Aea2 Si$_2$CN$_4$(100)/I4/mmm In(101) junction / ML-r2SCAN+rVV10 (remark: this method failed a lab check) / work of separation per unit area: 0.92 J/m²
C8H8I2CoN2O2 (space group C2/c), (11-1) surface, from the bulk band edges / ML-r2SCAN+rVV10 / ionization potential: 5.63 eV